{"formula": "YGaMoO6 (yttrium gallium molybdenum oxide)", "sg": "No. 4", "case": "(10-1) facet, from the bulk band edges", "xc": "ML-hybrid DFT (HSE06)", "IP [eV]": 8.61}
{"formula": "RbCs3Te2O8", "sg": "No. 164", "xc": "ML-hybrid DFT (HSE06)", "estimated electronic band gap [eV]": 4.88}
{"formula": "Na0.77Sr0.23O0.615 glass", "xc": "ML-r²SCAN+rVV10", "remark": "a learned potential made the glass", "modulus of elasticity [GPa]": 39.2}
{"formula": "C-N-Si-H glass (15 at.% N, 10 at.% Si and 5 at.% H, balance C, mass density 2.509 g cm⁻³)", "xc": "ML-r²SCAN+rVV10", "remark": "a learned potential made the glass", "modulus of elasticity [GPa]": 262}
{"formula": "BiInO2 (bismuth indium oxide)", "sg": "No. 166", "case": "V_O^×, O-rich", "xc": "ML-r²SCAN+rVV10", "formation energy E_f [eV]": 3.54}
{"formula": "CuTb3SiSe7", "sg": "No. 173", "case": "Al_Si", "xc": "ML-r²SCAN with HSE06 band edges", "remark": "further charges may be stable; 4f levels left out", "acceptor level (0/-) above E_v [eV]": 0.12}
{"formula": "Ba4Sr2Y17InO32", "sg": "Pm", "xc": "ML-r²SCAN+rVV10", "estimated electronic band gap [eV]": 2.25}
{"formula": "CaSmAl2Ni4 intermetallic", "sg": "No. 194", "xc": "ML-DFT (r2SCAN)", "bulk modulus K [GPa]": 85}
{"formula": "4H-SiC covered by amorphous Y0.6Hf0.4O1.7", "xc": "ML-r²SCAN with hybrid band edges", "remark": "a learned potential made the glass; this method failed a lab check", "E_c(Y0.6Hf0.4O1.7) - E_c(4H-SiC) [eV]": 0.36}
{"formula": "LiF2·2H2O", "sg": "No. 33", "xc": "ML-DFT (r2SCAN)", "shear modulus G [GPa]": 13.3}
{"formula": "ReB2/6H-SiC(000-1) interface", "xc": "ML-DFT (r2SCAN)", "interface energy per unit area [J/m²]": 2.64}
{"formula": "Si0.38As0.16Se0.46 glass", "xc": "ML-r²SCAN with HSE06's shift", "remark": "a learned potential made the glass; this method failed a lab check", "estimated Tauc gap [eV]": 2.03}
{"formula": "R-3c Cr2O3(01-12) on Fm-3m PbTe(100)", "xc": "ML-r²SCAN+rVV10 with HSE06 band edges", "E_v(Cr2O3) - E_v(PbTe) [eV]": -1.99}
{"formula": "AlCr2W2O3F9", "sg": "R32", "case": "(01-18) surface", "xc": "ML-DFT (r2SCAN)", "IP [eV]": 5.08}
{"formula": "Ho4Zr3O12 (holmium zirconium oxide)", "sg": "No. 2", "xc": "ML-r²SCAN and HSE06", "ε_∞": 3.99}
{"formula": "Tb3CuSnS7 (terbium copper tin sulfide)", "sg": "No. 173", "case": "Al_Sn", "xc": "ML-r²SCAN with HSE06 band edges", "remark": "further charges may be stable; 4f levels left out", "acceptor level (0/-) above E_v [eV]": 0.36}
{"formula": "PdSc3O", "sg": "Cmcm", "xc": "ML-DFT (r2SCAN)", "shear modulus G [GPa]": 47.6}
{"formula": "Sc(OH)I2·5H2O", "sg": "No. 2", "case": "H_Sc, in the growth that favours it most", "xc": "ML-r²SCAN with HSE06 band edges", "remark": "further charges may be stable", "defect formation energy E^f for a mid-gap Fermi level [eV]": 0.60}
{"formula": "Ti4Co3Zr", "sg": "P4/mmm", "xc": "ML-DFT (r2SCAN)", "plasma energy ħω_p [eV]": 3.48}
{"formula": "Y7H2O7F5", "sg": "R3", "case": "(02-21) surface, from the bulk band edges", "xc": "ML-DFT (r2SCAN)", "IP [eV]": 5.85}
{"formula": "Na4LiHf4N7 (sodium lithium hafnium nitride)", "sg": "No. 12", "xc": "ML-hybrid DFT (HSE06)", "estimated electronic band gap [eV]": 2.64}
{"formula": "Zn0.82W0.14Si0.04O1.32 glass", "xc": "ML-r²SCAN+rVV10", "remark": "a learned potential made the glass", "ΔE_f [eV per atom]": -1.80}
{"formula": "Na2InBi intermetallic", "sg": "No. 225", "xc": "ML-r²SCAN+rVV10", "bulk modulus K [GPa]": 28.9}
{"formula": "Er(0001)/LiF(100) interface", "xc": "ML-r²SCAN+rVV10", "remark": "this method failed a lab check", "separation work [J/m²]": 0.45}